A fitted model's guesses for known or invented materials:

diamond(111) covered by Hf₅Ge₃ was studied in ML-r²SCAN with HSE06 band edges (remark: this method failed a lab check), where its n-type barrier height equals 4.1 eV. Gd3Si5 on ZnO(10-10) was studied in ML-r²SCAN with HSE06 band edges (remark: this method failed a lab check; 4f levels left out), where its n-type barrier height equals -0.3 eV. Within ML-r²SCAN with HSE06 band edges, 6H-SiC(0001̄) covered by Pd₂Si (remark: this method failed a lab check) is found to have an n-type barrier height of 1.0 eV. Within ML-r²SCAN with HSE06 band edges, MgCu2 on Ge(001) (remark: this method failed a lab check) is found to have an n-type barrier height of 0.4 eV.